Learned estimates of DFT results for possibly hypothetical materials.

[ML-r²SCAN] Sc2TiPt3 (space group Cmmm): daylight through a 10 nm film = 45.1 %
[ML-r²SCAN+rVV10] La2Ta3In10Se9 (space group C2/m): daylight through a 10 nm film = 30.9 %
[ML-r²SCAN] SrRhSnGe2 (space group I4mm): daylight through a 10 nm film = 35.2 %
[ML-r²SCAN] Sc5Cu2Ga5 (space group C2/m): daylight through a 10 nm film = 27.2 %
[ML-r²SCAN] Sc3P3PdRh2 (space group P63mc): daylight through a 10 nm film = 26.1 %
[ML-r²SCAN] BaYNiS3 (space group Cmcm): daylight through a 10 nm film = 74.4 %
[ML-r²SCAN] Li2AgBi (space group F-43m): daylight through a 10 nm film = 32.0 %
[ML-r²SCAN+rVV10] Sb3Se4 (space group C2/m): daylight through a 10 nm film = 15.3 %